## Sr<sub>2</sub>Si (100) [Pnma] with an AlP (110) [F-43m] overlayer
ML-r²SCAN+rVV10 with HSE06 band edges results
valence band offset of AlP with respect to Sr<sub>2</sub>Si: -1.3 eV

## CaCrO<sub>4</sub> (100) [I4<sub>1</sub>/amd] with an AgInS<sub>2</sub> (110) [I-42d] overlayer
ML-r²SCAN+rVV10 with HSE06 band edges results
valence band offset of AgInS<sub>2</sub> with respect to CaCrO<sub>4</sub>: 2.7 eV

## ScAlN<sub>2</sub> (100) [Pmc2<sub>1</sub>] [wurtzite (11-20)] with a CaCN<sub>2</sub> (11-20) [R-3m] overlayer
ML-r²SCAN+rVV10 with HSE06 band edges results
valence band offset of CaCN<sub>2</sub> with respect to ScAlN<sub>2</sub>: -0.7 eV

## Ga<sub>2</sub>AsP (100) [P-4m2] [zincblende (110)] with a Lu<sub>2</sub>O<sub>3</sub> (110) [Ia-3] overlayer
ML-r²SCAN+rVV10 with HSE06 band edges results
valence band offset of Lu<sub>2</sub>O<sub>3</sub> with respect to Ga<sub>2</sub>AsP: -2.7 eV

## P4/nmm Ba2OTe(001) on I-42d CaGeN2(001)
ML-r²SCAN+rVV10 with HSE06 band edges results
valence band offset of Ba<sub>2</sub>OTe with respect to CaGeN<sub>2</sub>: 0.2 eV

## MgGeP<sub>2</sub> (001) [I-42d] with a BaTiO<sub>3</sub> (100) [P4mm] overlayer
ML-r²SCAN+rVV10 with HSE06 band edges results
valence band offset of BaTiO<sub>3</sub> with respect to MgGeP<sub>2</sub>: -2.4 eV

## C2/c Li3TaO4(001) on Fd-3m Si(110), fit 2
ML-r²SCAN+rVV10 with HSE06 band edges results
valence band offset of Li<sub>3</sub>TaO<sub>4</sub> with respect to Si: -4.1 eV

## AgCoO<sub>2</sub> (0001) [P6<sub>3</sub>/mmc] with a PrScO<sub>3</sub> (101) [Pnma] overlayer
ML-r²SCAN+rVV10 with HSE06 band edges results
remark: 4f levels left out
valence band offset of PrScO<sub>3</sub> with respect to AgCoO<sub>2</sub>: -1.5 eV

## Si (100) [Fd-3m] with a MgSe (100) [Fm-3m] overlayer, lattice match 4
ML-r²SCAN+rVV10 with HSE06 band edges results
valence band offset of MgSe with respect to Si: -1.6 eV

## SnS (100) [Pnma] with a PbS (100) [Fm-3m] overlayer
ML-r²SCAN+rVV10 with HSE06 band edges results
valence band offset of PbS with respect to SnS: 0.3 eV

## LaN (100) [Fm-3m] with a C (100) [Fd-3m] overlayer
ML-r²SCAN+rVV10 with HSE06 band edges results
valence band offset of C with respect to LaN: -0.8 eV

## K<sub>2</sub>MgH<sub>4</sub> (001) [I4/mmm] with a TiO<sub>2</sub> (100) [P4<sub>2</sub>/mnm] overlayer
ML-r²SCAN+rVV10 with HSE06 band edges results
valence band offset of TiO<sub>2</sub> with respect to K<sub>2</sub>MgH<sub>4</sub>: -2.5 eV

## SrNiF<sub>6</sub> (11-20) [R-3m] with a Cu<sub>3</sub>TaSe<sub>4</sub> (110) [P-43m] overlayer
ML-r²SCAN+rVV10 with HSE06 band edges results
valence band offset of Cu<sub>3</sub>TaSe<sub>4</sub> with respect to SrNiF<sub>6</sub>: 2.9 eV

## Cmcm InI(010) on F-43m InAs(110)
ML-r²SCAN+rVV10 with HSE06 band edges results
valence band offset of InI with respect to InAs: 0.0 eV

## ScNiSb (110) [F-43m] with a ZnO (0001)A [P6<sub>3</sub>mc] overlayer, lattice match 2
ML-r²SCAN+rVV10 with HSE06 band edges results
valence band offset of ZnO with respect to ScNiSb: -2.2 eV

## GeS<sub>2</sub> (001) [P2<sub>1</sub>/c] with a TlBiTe<sub>2</sub> (0001) [R-3m] overlayer
ML-r²SCAN+rVV10 with HSE06 band edges results
valence band offset of TlBiTe<sub>2</sub> with respect to GeS<sub>2</sub>: 2.9 eV

## CrN (100) [Fm-3m] with a Mg<sub>2</sub>Si (111) [Fm-3m] overlayer
ML-r²SCAN+rVV10 with HSE06 band edges results
valence band offset of Mg<sub>2</sub>Si with respect to CrN: 0.8 eV

## BAs (111)A [F-43m] with a RuP<sub>2</sub> (010) [Pnnm] overlayer, lattice match 2
ML-r²SCAN+rVV10 with HSE06 band edges results
valence band offset of RuP<sub>2</sub> with respect to BAs: -0.6 eV

## SiO<sub>2</sub> (001) [I-42d] with a RuS<sub>2</sub> (100) [Pa-3] overlayer
ML-r²SCAN+rVV10 with HSE06 band edges results
valence band offset of RuS<sub>2</sub> with respect to SiO<sub>2</sub>: 2.8 eV

## Bi<sub>2</sub>Se<sub>3</sub> (0001) [R-3m] with a SrCl<sub>2</sub> (110) [Fm-3m] overlayer
ML-r²SCAN+rVV10 with HSE06 band edges results
valence band offset of SrCl<sub>2</sub> with respect to Bi<sub>2</sub>Se<sub>3</sub>: -1.5 eV

## YInO<sub>3</sub> (10-10) [P6<sub>3</sub>cm] with a CaH<sub>2</sub> (001) [Pnma] overlayer
ML-r²SCAN+rVV10 with HSE06 band edges results
valence band offset of CaH<sub>2</sub> with respect to YInO<sub>3</sub>: 1.2 eV

## Fm-3m PbS(100) on Cmc21 BaMgF4(010)
ML-r²SCAN+rVV10 with HSE06 band edges results
valence band offset of PbS with respect to BaMgF<sub>4</sub>: 5.7 eV

## Si<sub>3</sub>N<sub>4</sub> (10-10) [P31c] with an InAs (110) [F-43m] overlayer
ML-r²SCAN+rVV10 with HSE06 band edges results
valence band offset of InAs with respect to Si<sub>3</sub>N<sub>4</sub>: 1.4 eV

## Ge (111) [Fd-3m] with a SnTe (100) [Fm-3m] overlayer, lattice match 2
ML-r²SCAN+rVV10 with HSE06 band edges results
valence band offset of SnTe with respect to Ge: 0.1 eV